{"formula": "CsNiCl3", "sg": "P63/mmc", "case": "(10-10) surface, from the bulk band edges", "xc": "ML-r2SCAN+U+rVV10", "ionization potential [eV]": 6.23}
{"formula": "ordered AgAlSe₀.₅S₁.₅", "sg": "No. 44", "xc": "ML-r2SCAN meta-GGA", "hole mass [m_e]": 1.24}